Estimates, from a fitted model

Columns: ML-estimated band gap [eV]; ML-estimated point of fusion [K]; ML-estimated thermal conductivity [W/(cm K)]; ML-estimated incompressibility [GPa]; ML-estimated volume per atom [Å³/atom]
DyGa3H12 (space group Fm-3c) | 4.92, 415, 0.0351, 14.3, 13.26
Na2Sb0.6Bi0.4I5 | 1.68, 690, 0.00290, 13.1, 39.3
WTiK₂O₆ | 2.82, 1709, 0.053, 141, 12.51
Li1.28Ag0.72S4SiZn | 3.56, 1176, 0.0102, 57, 19.87
Os0.95Ir0.05S2 | 1.95, 1889, 0.167, 215, 14.95
LaP0.5As0.5 | 0.42, 2163, 0.0284, 77, 28.3
Mg0.13Bi1.87O3 | 3.10, 1165, 0.0110, 64, 16.11
Sn₃.₄Cd₀.₆P₂.₆₅ | 0.64, 874, 0.096, 53, 23.4